Surrogate-model predictions (not simulated directly).

formula & space group & system & functional & remark & result \\
\hline
Ca & Im$\bar{3}$m & dilute Zn solute & ML-r2SCAN & - & enthalpy of dissolution of the solute from its elemental form 0.24 eV \\
Pb(CO$_3$)$_2$ & R$\bar{3}$ & Pb vacancy migration, ion charge: 1, path: the easiest & ML-r²SCAN on a learned potential's paths & - & migration energy barrier 1.81 eV \\
HfGe$_3$O$_8$(121) & P2/c & - & ML-r2SCAN & - & VBM depth below vacuum 7.77 eV \\
TaNbCr$_4$O$_{17}$ & P$\bar{1}$ & - & ML-r2SCAN & - & ε(0) 19.7 \\
crystalline Sc on amorphous Al2O3 & - & - & ML-r2SCAN & a learned potential made the glass; this method failed a lab check & Φ$_m$,eff 3.35 eV \\
Er$_2$Se$_2$Te & I4/mmm & - & ML-r2SCAN & - & G 28.2 GPa \\
Ba$_{10}$Sb$_3$Au$_2$I$_3$N$_2$ & P2$_1$/c & - & ML-r2SCAN & - & average electron effective mass 0.92 m_e \\
CdTe/Hg0.375Cd0.625S0.25Te0.75 on CdTe(110) & - & - & ML-HSE06 with spin–orbit coupling & this method failed a lab check & conduction band offset E$_c$(second layer) − E$_c$(first layer) -0.79 eV \\
Sr$_3$Mn$_2$O$_8$ & R$\bar{3}$m & neutral vacant Sr site (Va$_{\mathrm{Sr}}$), Sr-rich & ML-r²SCAN+U & - & E$_{form}$ 8.16 eV \\
La5ZrO4 & C2/m & - & ML-r2SCAN & - & predicted band gap E$_g$ 0.00 eV \\
Hf2B & I4/mcm & - & ML-r2SCAN & - & heat of formation -0.45 eV per atom \\
HfNb$_2$B$_4$(015) & Immm & - & ML-r2SCAN & - & E$_{surf}$ 3.30 J/m2 \\
Cr$_3$Si/InP(100) metal-semiconductor junction & - & - & ML-r2SCAN & - & interfacial energy per unit area (γ$_{int}$) 1.56 J/m2 \\
Ge$_{0.34375}$Si$_{0.65625}$/Ge$_{0.0625}$Si$_{0.9375}$ heterojunction (substrate: Si$_{0.59375}$Ge$_{0.40625}$(001)) & - & - & ML-HSE06 with spin–orbit coupling & this method failed a lab check & conduction band offset E$_c$(second layer) − E$_c$(first layer) -0.25 eV \\
amorphous Si56B29Ta15 at 2.216 g/cm³ & - & - & ML-r²SCAN+rVV10 & a learned potential made the glass & formation energy 0.20 eV per atom \\
(ZrO$_2$)$_{0.774}$(WO$_3$)$_{0.151}$(Ga$_2$O$_3$)$_{0.075}$ glass & - & - & ML-r2SCAN & a learned potential made the glass & zero-frequency dielectric constant 19.9 \\
RbNaCoMnSe3 & P212121 & - & ML-HSE06 & - & predicted band gap E$_g$ 2.37 eV \\
Cc Ga2Se3(010) on I4/mmm BaO2(001) & - & - & ML-r²SCAN+rVV10 with HSE06 band edges & - & valence band offset E$_v$(film) − E$_v$(substrate) 1.03 eV \\
YGaN$_2$ & Pmc2$_1$ & N diffusing interstitially, path: the easiest & ML-HSE06 on a learned potential's paths & - & migration energy barrier 1.22 eV \\
(In$_2$O$_3$)$_{0.463}$(Ga$_2$O$_3$)$_{0.19}$(WO$_3$)$_{0.347}$ glass & - & - & ML-r²SCAN+rVV10 & a learned potential made the glass & dens. 6.57 g/cm³ \\
Ba$_4$GeSiSe$_8$ & Pmc2$_1$ & - & ML-r²SCAN+rVV10 & - & heat of formation -1.66 eV per atom \\
Pt$_3$Ag$_6$Zn$_2$Si$_2$ & I$\bar{4}$3m & - & ML-r2SCAN & - & predicted band gap E$_g$ 0.00 eV \\
LaIr$_3$Lu$_4$O$_{12}$ & Pm & - & ML-r2SCAN & - & electronic dielectric permittivity ε$_{el}$ (r2SCAN meta-GGA) 5.95 \\
SnF4 & I4/mmm & Sb on Sn's site & ML-HSE06 & further charges may be stable & (1-/0) CTL above the VBM 4.86 eV \\
Ag$_3$In/Si(110) metal-semiconductor junction & - & - & ML-r2SCAN & - & interfacial energy per unit area (γ$_{int}$) 0.87 J/m2 \\
Si$_2$N$_2$O(010) (sinoite structure)–Ru(0001) interface & - & - & ML-r²SCAN+rVV10 with HSE06 band edges & - & electron Schottky barrier 4.25 eV \\
Ti$_8$Mn$_4$Pd$_9$Pt$_{27}$ & Imm2 & - & ML-r2SCAN & - & predicted band gap E$_g$ 0.00 eV \\
In$_2$O$_3$(01$\bar{1}$2) (corundum structure)–Hf(0001) interface & - & - & ML-r²SCAN+rVV10 with HSE06 band edges & - & electron Schottky barrier -0.60 eV \\
double perovskite LiLa$_2$TaO$_6$ & - & vacant Li site (Va$_{\mathrm{Li}}$), in the growth that favours it most & ML-r²SCAN with HSE06 band edges & further charges may be stable & formation energy ΔE$_f$ with the Fermi level at the center of the bandgap -0.04 eV \\
Sr2Si3O8 & P21/c & - & ML-r2SCAN & - & hole effective mass 13.7 m_e \\
amorphous Fe54Co24Ca22 & - & - & ML-r2SCAN & a learned potential made the glass; the modulus is about 15% above a fully relaxed glass's & modulus of elasticity in tension 70 GPa \\
Br2ClU & Cmcm & - & ML-HSE06 & - & predicted band gap E$_g$ 1.86 eV \\